# Output of a DFT surrogate for real and hypothetical materials

NaAg₁₆B₁₅Se₃₂ [I4̄] by ML-r2SCANh => estimated electronic band gap 2.28 eV
Lu2ZnTaO5N [Pc] by ML-r2SCANh => estimated electronic band gap 4.42 eV
Ga2SiN3 [Pmc21] by ML-DFT (r2SCAN) => estimated electronic band gap 2.40 eV
C5H6N4O3 [P21/c] by ML-r2SCAN+rVV10 => estimated electronic band gap 2.99 eV